Surrogate-model predictions

With ML-estimated r2SCAN+rVV10, we obtain for P6/mmm BaAg5(0001) on Ccce AuSn4(001) a work of separation of 1.27 J/m².

With ML-estimated r2SCAN+rVV10, we obtain for Pnma Ir2Si(100) on Pbam Y4C5(100) a work of separation of 3.03 J/m².

Calculations on Re(101̄0) on top of Sr₂TiO₄(001) with ML-estimated r2SCAN+rVV10 (remark: this method failed a lab check: work of separation) yield a work of separation of 1.34 J/m².

Calculations on TaB₂(101̄1) on top of ScCl₃(0001) with ML-estimated r2SCAN+rVV10 (remark: this method failed a lab check: work of separation) yield a work of separation of 0.28 J/m².

Calculations on P4/mbm Nb3B2(111) on F-43m LiAlSi(110) with ML-estimated r2SCAN+rVV10 (remark: this method failed a lab check: work of separation) yield a work of separation of 2.84 J/m².

Calculations on ZrGe₂(010) on top of MoC(101̄0) with ML-estimated r2SCAN+rVV10 yield a work of separation of 3.64 J/m².

With ML-estimated r2SCAN+rVV10, we obtain for the Sr(111)/Sr-ended SrMoO₃(001) interface (remark: this method has passed no lab check, and failed one on pairs that react) a work of separation of 0.92 J/m².

With ML-estimated r2SCAN+rVV10, we obtain for Fm-3m Au(100) on Pmn21 TaIrTe4(001) a work of separation of 0.93 J/m².

Calculations on Zr(0001) on top of Ti₃Se₄(101̄0) with ML-estimated r2SCAN+rVV10 yield a work of separation of 2.3 J/m².

With ML-estimated r2SCAN+rVV10, we obtain for Ag₂ZnSiO₄(010) on top of AgInSe₂(110) a work of separation of 0.7 J/m².

With ML-estimated r2SCAN+rVV10, we obtain for Fe₂B(101) on top of tetragonal MoO₂(001) a work of separation of 2.15 J/m².

Calculations on YbHg(111) on top of Fe(100) with ML-estimated r2SCAN+rVV10 yield a work of separation of 2.14 J/m².

With ML-estimated r2SCAN+rVV10, we obtain for TiW(110) [bcc (110)] on top of Nb₃Au(110) a work of separation of 4.71 J/m².

Calculations on Ir(100) on top of TbMg(110) with ML-estimated r2SCAN+rVV10 yield a work of separation of 4.58 J/m².

Calculations on hexagonal C(0001) on top of TiSi(210) with ML-estimated r2SCAN+rVV10 yield a work of separation of 0.3 J/m².

With ML-estimated r2SCAN+rVV10, we obtain for ZrSiS(001) on top of Sr₄P₂O(001) (remark: this method failed a lab check: work of separation) a work of separation of 0.62 J/m².

Calculations on Pd(100) on top of Bi₂In₄S₉(100) with ML-estimated r2SCAN+rVV10 (remark: this method failed a lab check: work of separation) yield a work of separation of 1.59 J/m².

With ML-estimated r2SCAN+rVV10, we obtain for P63/mmc Pt2Si3(0001) on Fm-3m KI(110) (remark: this method failed a lab check: work of separation) a work of separation of 0.53 J/m².

With ML-estimated r2SCAN+rVV10, we obtain for NbPd₃(112) on top of CuAu₃(111) a work of separation of 3.46 J/m².

With ML-estimated r2SCAN+rVV10, we obtain for TaSe₃(001) on top of trigonal Pr₂O₃(0001) (remark: this method failed a lab check: work of separation) a work of separation of 0.81 J/m².

Calculations on Pt(111) on top of Na₂Te(110) with ML-estimated r2SCAN+rVV10 (remark: this method failed a lab check: work of separation) yield a work of separation of 1.42 J/m².

With ML-estimated r2SCAN+rVV10, we obtain for VIr₃(100) on top of Cu₂ZnSiTe₄(001) (remark: this method failed a lab check: work of separation) a work of separation of 2.66 J/m².

With ML-estimated r2SCAN+rVV10, we obtain for Os(101̄0) on top of ScAs(100) a work of separation of 2.99 J/m².

Calculations on Pt₃Si(111̄) on top of hexagonal MoTe₂(0001) with ML-estimated r2SCAN+rVV10 (remark: this method failed a lab check: work of separation) yield a work of separation of 1.02 J/m².

Calculations on Pm-3m MgPd(100) on Pca21 ZrO2(100) with ML-estimated r2SCAN+rVV10 (remark: this method failed a lab check: work of separation) yield a work of separation of 1.46 J/m².

With ML-estimated r2SCAN+rVV10, we obtain for BP(110) on top of ε-GaSe(0001) a work of separation of 0.3 J/m².

Calculations on Bi₂Ru₂O₇(100) on top of TiGa₃(001) with ML-estimated r2SCAN+rVV10 yield a work of separation of 2.57 J/m².

Calculations on ScPtSb(110) on top of rhombohedral LaAlO₃(101̄4) with ML-estimated r2SCAN+rVV10 yield a work of separation of 1.26 J/m².

Calculations on Pm-3n Cr3Si(111) on Fm-3m PmPo(100) with ML-estimated r2SCAN+rVV10 yield a work of separation of 2.34 J/m².

Calculations on Ba₃V₂O₈(011̄2) on top of AgLaOS(001) with ML-estimated r2SCAN+rVV10 yield a work of separation of 0.81 J/m².

With ML-estimated r2SCAN+rVV10, we obtain for P6422 TaSi2(10-10) on P41212 SiO2(001) (remark: this method failed a lab check: work of separation) a work of separation of 2.36 J/m².

Calculations on CsGeI₃(112̄0) on top of NaCl(100) with ML-estimated r2SCAN+rVV10 yield a work of separation of 0.14 J/m².